Machine-learning estimates:

## AgScHfS₄ (space group Imma)
ML-r2SCAN results
effective LO phonon energy ħω_LO: 35.1 meV

## Hf8Mg2Zn5Ge5 (space group P-3m1)
ML-r2SCAN results
free-carrier plasma energy without interband screening: 2.62 eV

## LaSr₂MnC (space group P4/mmm)
ML-r2SCAN results
real part of the relative permittivity at 633 nm: 0.7

## NaScTe₂ (space group R-3m)
ML-r2SCAN+rVV10 results
vibrational contribution to the free energy at 50 K: 22.7 meV atom⁻¹